# A fitted model's guesses for known or invented materials

According to ML-r2SCAN, the (20-1) surface of LaPt3Au9 (C2/m) has a work function φ of 4.9 eV.

According to ML-r2SCAN, La3Zr2SiGe4 (R-3m, no. 166) has a bulk elastic modulus of 84 GPa.

At the ML-r²SCAN+rVV10 with HSE06 band edges level, a trigonal TiS2(0001)/tetragonal BaSe3(100) heterostructure, lattice match 2 shows a valence-band offset (TiS2 minus BaSe3) of 0.3 eV.

According to an ML model of a dielectric-dependent hybrid with spin–orbit coupling, the PbTiO3/YScO3 heterojunction, strained to KNbO3 (001) (remark: this method failed a lab check) has a conduction-band offset (YScO3 minus PbTiO3) of 3.2 eV.

At the ML-r2SCAN level, gamma-MoNi3 shows a mean linear CTE at 300 K of 9 10⁻⁶/K.

At the ML-r²SCAN+rVV10 level, Be2AlPN4 (I-4, no. 82) shows a bulk elastic modulus of 237 GPa.

At the ML-HSE06 with spin–orbit coupling level, the InAs0.5625P0.4375/In0.5625Al0.4375As0.625P0.375 heterojunction, strained to InP (110) (remark: this method failed a lab check) shows a valence-band offset (InAs0.5625P0.4375 minus In0.5625Al0.4375As0.625P0.375) of 0.3 eV.

At the ML-r²SCAN+rVV10 level, Cu(111)/VB(111) (CrB type) (remark: this method failed a lab check) shows a separation work of 3.8 J/m².

According to ML-r2SCAN, crystalline Sb3In/a-HfO2 (remark: a learned potential made the glass) has an unrelaxed W_sep of 0.5 J/m².

At the ML-r²SCAN+rVV10 level, C22H24P2NiO8 (P-1, no. 2) shows a hole effective mass mp* of 11 m_e.

According to ML-HSE06, the point defect Li_Zn in ordered Mg0.5Zn0.5Te (Pmn2_1, no. 31) (remark: further charges may be stable) has an acceptor ionization energy (0/-) of 0.1 eV.

According to ML-r²SCAN+rVV10, bilayer MnBi2Se4 (remark: this method failed a lab check) has a work of adhesion (Wad) of 0.30 J/m².

At the ML-r²SCAN+rVV10 with HSE06 band edges level, the 1L MoSi2N4/Ag(100) interface (remark: this method failed a lab check) shows an electron Schottky barrier of 0.1 eV.

At the ML-HSE06 with spin–orbit coupling level, the In0.1875Al0.8125P/In0.3125Al0.6875As heterojunction, strained to GaAs (001) (remark: this method failed a lab check) shows a conduction-band offset (In0.3125Al0.6875As minus In0.1875Al0.8125P) of 0.3 eV.

According to ML-r²SCAN+rVV10 with HSE06 band edges, the point defect O_Se in InSiSe3 (C2/m, no. 12) (in the growth environment that most promotes this defect) (remark: further charges may be stable) has a defect formation energy with EF halfway between the VBM and CBM of 1.4 eV.

At the ML-r²SCAN+rVV10 with HSE06 band edges level, Ca on Mg's site in MgCdTe2 (R3m) (in the growth that favours it most) (remark: further charges may be stable) shows a defect formation energy with EF halfway between the VBM and CBM of 0.7 eV.

At the ML-r²SCAN+rVV10 level, Sn6H14C6O3 (Amm2, no. 38) shows a me* of 0.7 m_e.

According to ML-r2SCAN, AuIrSe2 (R-3m) has an electronic contribution to the dielectric constant of 12.

At the ML-r²SCAN+rVV10 level, K2CuN (Cmcm, no. 63) shows a hole effective mass mp* of 3.0 m_e.

At the ML-HSE06 with spin–orbit coupling level, Al0.25Ga0.75As0.3125P0.6875/Al0.375Ga0.625As0.75Sb0.25 on GaAs0.875P0.125(001) (remark: this method failed a lab check) shows a valence-band offset (Al0.25Ga0.75As0.3125P0.6875 minus Al0.375Ga0.625As0.75Sb0.25) of -0.6 eV.

At the ML model of a dielectric-dependent hybrid with spin–orbit coupling level, Ca0.5Pb0.5Zr0.25Hf0.75O3/Sr0.5Ca0.5ZrO3 on La0.5Bi0.5Sc0.5Lu0.5O3(001) (remark: this method failed a lab check) shows a valence-band offset (Ca0.5Pb0.5Zr0.25Hf0.75O3 minus Sr0.5Ca0.5ZrO3) of 1.5 eV.

According to ML-r2SCAN, Rb2U2O7 (rubidium diuranate) (P2_1/c, no. 14) has a κL (avg., isotopically pure, 300 K, r2SCAN-BTE) of 1.6 W m-1 K-1.

According to ML-r²SCAN with hybrid band edges, a film of a-SrZrO3 on Ga2AsP (remark: a learned potential made the glass; this method failed a lab check) has a ΔEc (barrier for electrons) of 1.4 eV.

According to ML-r2SCAN, Fe72Zr15P13 metallic glass (remark: a learned potential made the glass) has a formation energy of -0.2 eV atom⁻¹.

At the ML-r²SCAN with HSE06 band edges level, interstitial Si in B4SiO8 (C2/m) (in the growth that favours it most) (remark: further charges may be stable) shows a defect formation energy with EF halfway between the VBM and CBM of 6.4 eV.

At the ML-r2SCAN level, ordered ZrUMo0.5W0.5O8 (P-1, no. 2) shows a me* of 23 m_e.

At the ML-r2SCAN level, Ca3YAl8 (P3m1, no. 156) shows a modulus of rigidity (G) of 51 GPa.

According to ML-r2SCAN, MnFe2Al3 (P4/mmm) has an ωp of 3.0 eV.

According to ML-r²SCAN+rVV10, bcc Mo(110)/orthorhombic K2PtS2(001) (remark: this method failed a lab check) has an ideal work of separation (W_sep) of 0.5 J/m².

According to ML-HSE06 with spin–orbit coupling, the Zn0.6875Mg0.3125S0.625Te0.375/Al0.625Ga0.375As0.1875Sb0.8125 heterojunction, strained to InAs (001) (remark: this method failed a lab check) has a valence-band offset (Zn0.6875Mg0.3125S0.625Te0.375 minus Al0.625Ga0.375As0.1875Sb0.8125) of -0.9 eV.

At the ML-r²SCAN+rVV10 level, orthorhombic CsS(101)/hexagonal BaNiO3(10-10) (remark: this method failed a lab check) shows an ideal work of separation (W_sep) of 0.5 J/m².

At the ML-r2SCAN level, the (102) facet of CdAl2SiAs4 (I-42m, no. 121) shows an E_vac − E_VBM of 5.5 eV.